BeO2H2(001) [P212121] covered by AlN(10-10) [P63mc] by ML-r2SCAN+rVV10 (remark: this method failed a lab check) -> ideal work of separation (W_sep) 1.67 J/m²
monolayer Bi2Se3 on Y(0001) by ML-r2SCAN+rVV10 -> unrelaxed W_sep 5.33 J/m²
monoclinic potassium sodium indium phosphide (K2NaInP2) in C2/m by ML-r2SCAN and r2SCAN+rVV10 -> ε∞ 6.02
Fm-3m TaC(100) on P3121 AlPO4(10-10) by ML-r2SCAN+rVV10 with HSE06 band edges (remark: this method failed a lab check) -> electron injection barrier 0.69 eV
a-Zr17.8Y11.2Hf7.3O57.4N6.4 by ML-r2SCAN with HSE06's shift (remark: a learned potential made the glass; this method failed a lab check) -> predicted Tauc gap energy ET 4.07 eV
BaSi6 contact on Si(110) by ML-r2SCAN with HSE06 band edges (remark: this method failed a lab check) -> electron injection barrier 0.66 eV
rhombohedral BeGaGe2Pd2Pt2(10-14) surface in R-3m by ML-PBEsol -> electron work function 4.73 eV
a-Si24Al15.4Ca5.9O9.8N44.8 by ML-r2SCAN+rVV10 (remark: a learned potential made the glass) -> Young's modulus 195 GPa
Ca0.5Pb0.5Zr0.75Sn0.25O3/Ca0.5Ba0.5HfO3 interface, coherently strained to (001)-oriented BaZrO3 by an ML model of a dielectric-dependent hybrid + SOC (remark: this method failed a lab check) -> CBM of Ba0.5Ca0.5HfO3 relative to Ca0.5Pb0.5Zr0.75Sn0.25O3 0.36 eV
monoclinic SrSn2Cl6·5H2O in C2/c, vacancy on the H sublattice by ML-HSE06 (remark: further charges may be stable) -> charge-state transition level (0/-) referenced to the VBM 1.18 eV
amorphous Ge48Sb12S29Te11 by ML-r2SCAN+rVV10 (remark: a learned potential made the glass) -> density 4.62 g/cc
TiTe2(0001) [P-3m1]/SrCaGe(100) [Pnma] by ML-r2SCAN+rVV10 with HSE06 band edges (remark: this method failed a lab check) -> electron injection barrier 0.80 eV
orthorhombic strontium gallium telluride (SrGa2Te4) in Cccm, (011) surface by ML-r2SCAN+rVV10 -> surface formation energy 0.36 J/m²
Tl3Re/amorphous SiO2 by ML-r²SCAN (remark: a learned potential made the glass) -> rigid work of separation 0.15 J/m²
triclinic C18H30Cu6N4O18Bi2 in P-1 by ML-r2SCAN+rVV10 -> K0 26.8 GPa
α-AlAsO4, vacancy-mediated Al self-diffusion, ion charge: 1, path: the easiest by ML-r2SCAN on a learned potential's paths -> activation barrier for hopping 1.59 eV